A fitted model's guesses for real and hypothetical materials

At the ML-r2SCAN+rVV10 with HSE06 band edges level, Si on the In site in orthorhombic Al1 Ga1 In1 Sb3 in Imm2 (remark: further charges may be stable) shows an acceptor level (0/−) above E$_v$ of 1.1 eV. According to ML-hybrid DFT (HSE06), Cu on the Mg site in cubic magnesium sulphide in F$\bar{4}$3m (remark: further charges may be stable) has an acceptor level (0/−) above E$_v$ of 1.9 eV. According to ML-r2SCAN+rVV10 with HSE06 band edges, Mg on In's site in InGa2As3 in Cc (remark: further charges may be stable) has an acceptor level (0/−) above E$_v$ of 0.0 eV. According to ML-r2SCAN with HSE06 band edges, Si on the As site in monoclinic zinc diarsenide (remark: further charges may be stable) has an acceptor level (0/−) above E$_v$ of 0.1 eV. According to ML-hybrid DFT (HSE06), interstitial Al in orthorhombic Al2 F12 Sr3 in Pnnm (remark: further charges may be stable) has an acceptor level (0/−) above E$_v$ of 8.1 eV. According to ML-DD-RSH-CAM, N on the Se site in monoclinic hafnium triselenide in P2$_1$/m (remark: further charges may be stable) has an acceptor level (0/−) above E$_v$ of 0.4 eV. According to ML-r2SCAN+rVV10 with HSE06 band edges, Se on the Te site in hexagonal molybdenum ditelluride in P$\bar{6}$m2 (remark: further charges may be stable) has an acceptor level (0/−) above E$_v$ of 1.4 eV. At the ML-DFT (r2SCAN) level, Fe on the Ga site in hexagonal gallium(III) nitride in P6$_3$mc (remark: further charges may be stable) shows an acceptor level (0/−) above E$_v$ of 3.0 eV. According to ML-r2SCAN with HSE06 band edges, Al on the Mg site in hexagonal magnesium cyanamide in P6$_3$/mmc (remark: further charges may be stable) has an acceptor level (0/−) above E$_v$ of 3.9 eV. According to ML-hybrid DFT (HSE06), antisite Mg on the Be sublattice in trigonal Be1 Mg4 Se2 Te3 in P3m1 (remark: further charges may be stable) has an acceptor level (0/−) above E$_v$ of 2.8 eV. According to ML-r2SCAN+rVV10 with HSE06 band edges, a vacancy on the Mo sublattice in orthorhombic molybdic oxide in Ama2 (remark: further charges may be stable) has an acceptor level (0/−) above E$_v$ of 1.7 eV. According to ML-r2SCAN with HSE06 band edges, Cl on the O site in cubic zinc peroxide (remark: further charges may be stable) has an acceptor level (0/−) above E$_v$ of 1.6 eV. At the ML-hybrid DFT (HSE06) level, antisite vanadium on the Al sublattice in tetragonal aluminum orthovanadate in I4$_1$/amd (remark: further charges may be stable) shows an acceptor level (0/−) above E$_v$ of 3.7 eV. According to ML-DD-RSH-CAM, Sb on Ge's site in K2GeSe3 in P-1 (remark: further charges may be stable) has an acceptor level (0/−) above E$_v$ of 2.2 eV. According to ML-r2SCAN with HSE06 band edges, Sc on Al's site in In2AlN3 in Cmc21 (remark: further charges may be stable) has an acceptor level (0/−) above E$_v$ of 3.0 eV. At the ML-hybrid DFT (HSE06) level, N on S's site in BPS4 in I222 (remark: further charges may be stable) shows an acceptor level (0/−) above E$_v$ of 1.0 eV. According to ML-DD-RSH-CAM, N on the S site in orthorhombic scandium sesquisulfide in Fddd (remark: further charges may be stable) has an acceptor level (0/−) above E$_v$ of 0.4 eV. At the ML-r2SCAN with HSE06 band edges level, Pb on the In site in tetragonal In1 P1 S4 in I$\bar{4}$ (remark: further charges may be stable) shows an acceptor level (0/−) above E$_v$ of 1.4 eV. At the ML-r2SCAN+rVV10 with HSE06 band edges level, Sb on the Sn site in tetragonal tin tetrafluoride in I4/mmm (remark: further charges may be stable) shows an acceptor level (0/−) above E$_v$ of 4.9 eV. At the ML-r2SCAN with HSE06 band edges level, N on the O site in monoclinic calcium metaphosphate in Cc (remark: further charges may be stable) shows an acceptor level (0/−) above E$_v$ of 2.5 eV. According to ML-hybrid DFT (HSE06), C on the O site in monoclinic Mg2 O8 Ti3 in C2/m (remark: further charges may be stable) has an acceptor level (0/−) above E$_v$ of 2.8 eV. At the ML-r2SCAN+rVV10 with HSE06 band edges level, Fe on the In site in rhombohedral As4 Cd1 In4 S1 in R3m (remark: further charges may be stable) shows an acceptor level (0/−) above E$_v$ of 0.4 eV. At the ML-DD-RSH-CAM level, Li on the Hg site in cubic Be3 Hg1 Te4 in P$\bar{4}$3m (remark: further charges may be stable) shows an acceptor level (0/−) above E$_v$ of 0.1 eV. At the ML-r2SCAN with HSE06 band edges level, Ge on the As site in monoclinic ordered MgSiAs$_{0.5}$P$_{1.5}$ in C2 (remark: further charges may be stable) shows an acceptor level (0/−) above E$_v$ of 1.0 eV.